formula  symmetry  case  theory  remark  result
Ca6Sn3Al2  R-3m  -  ML-r2SCAN  -  intraband plasma frequency 1.61 eV
Ta0.8Zr0.2O2.4 glass  -  -  ML-r²SCAN+rVV10  a learned potential made the glass  Young's modulus of elasticity 98 GPa
Ta  Im-3m  dilute Mo solute  ML-r2SCAN  -  enthalpy of dissolution of the solute from its elemental form -0.34 eV
Ni2Ga3 on 4H-SiC(000-1)  -  -  ML-r²SCAN with HSE06 band edges  this method failed a lab check  Schottky barrier height for electrons 1.49 eV